Surrogate-model predictions

Calculations on Nb on the Si sublattice as a nearest neighbour of a single Na interstitial in α-quartz SiO2 with estimated HSE06 (remark: shallow levels aren't counted) yield a ε(+1/0) − E_V of 4.73 eV.

Calculations on an interstitial Fe atom adjacent to K at an interstitial site in theta-Al2O3 (space group C2/m) with ML-estimated HSE06 (remark: shallow levels aren't counted) yield a transition level above valence band (+1/-1) of 6.25 eV.